Throughout this document, values are a machine-learned model's estimates of what the named functional would produce, not calculations or measurements. Some random noise has been added.

ML-estimated hybrid DFT (HSE06) predicts the E$_b$ (energy released on pairing) for neutral defects for the gold–hafnium complex (Au$_{i}$–Hf$_{i}$) in hexagonal lanthanum(III) oxide to be 4.05 eV.
The attachment energy (one extra neutral interstitial joining a neutral cluster, positive if bound) obtained with ML-estimated hybrid DFT (HSE06) for the zinc interstitial trapped by the dopant-decorated vacancy B2V in diamond-cubic Ge is 4.4 eV.
Note that the ML-estimated DFT (r2SCAN) segregation energy (minimum dopant energy over interface sites minus its energy within the semiconductor) for interstitial boron placed at the V-on-Si(110) interface (remark: an idealized interface) is -3.3 eV.
The table lists the ML-estimated DFT (r2SCAN) minimum segregation energy (interface minus semiconductor interior, at the most favourable site) for the TiSi (FeB type)/Ge(111) heterointerface hosting the Zn_Ge substitutional defect (remark: an idealized interface) as about -0.9 eV.
Checked the ML-estimated hybrid DFT (HSE06) binding energy of the added interstitial for diamond cubic Si (Fd-3m) containing a single silver interstitial attached to a single Mg3V defect (remark: all defects neutral) and got 3.24 eV.
For a single copper interstitial at the interface of Si(111) with an overlayer of Hf3Si2 (remark: an idealized interface), the bulk-to-interface segregation energy at the ML-estimated DFT (r2SCAN) level of theory is -1.7 eV.
For an extra hydrogen atom between lattice sites attached to a vacancy decorated with three Bi on adjacent substitutional sites in diamond-cubic Ge (Fd-3m), the attachment energy (one extra neutral interstitial joining a neutral cluster, positive if bound) expected from ML-estimated hybrid DFT (HSE06) is 1.8 eV.
